Estimates, from a fitted model

For each compound: ML-estimated nanoindentation hardness [GPa]; ML-estimated ΔH_f [eV atom⁻¹]; ML-estimated characteristic Debye temperature [K]; ML-estimated heat conductivity [W/(cm K)]; ML-estimated Young modulus [GPa]
TiGa2W, 5.1 -0.31 382 0.215 224
Ti0.63W0.37C, 33.4 -0.72 743 0.304 521
CuW0.2Mo0.8O4, 5.3 -1.6 378 0.0288 119
Zr0.8Ta0.2B2, 22.0 -1.0 832 0.87 527
Co2Mn0.637Au0.273Si0.93, 7.8 -0.39 425 0.231 229
Ti3.0192Zr2.0128Si2.592Al0.376, 13.2 -0.8 499 0.185 231
Si0.9Ga0.1, 8.5 -0.02 527 0.186 135
Ge2Na2O11Zn6, 5.5 -1.9 390 0.0444 91
K5Al3FeF17, 2.79 -3.5 428 0.0289 74
Ba2ScCu5O6, 4.96 -1.9 301 0.0112 87
Ba3CaV2S9 (space group P-3m1), 2.50 -1.7 242 0.0074 44.6
Ca5Be4Ge22, 5.0 -0.23 329 0.114 91
Y2Ce17, 0.338 -0.09 136 0.081 33.5
Tm3Ga5O12, 13.9 -2.9 525 0.070 233
SiGe2Mo5 (space group I4/mcm), 9.9 -0.27 498 0.124 301
LaSn4, 1.22 -0.49 197 0.209 62
P0.2Sn0.8, 1.79 -0.08 196 0.166 59
Nb0.95Re0.05 (space group Im-3m), 1.77 -0.05 280 0.360 101
SrEuO2, 5.4 -3.2 367 0.0277 137
FeCrPd, 2.19 -0.04 365 0.231 178
Hg2Cu, 1.30 -0.01 144 0.55 48.6
O3YYb, 9.4 -3.9 439 0.0439 193
Gd2FeCr4Si2, 6.7 -0.39 368 0.0495 148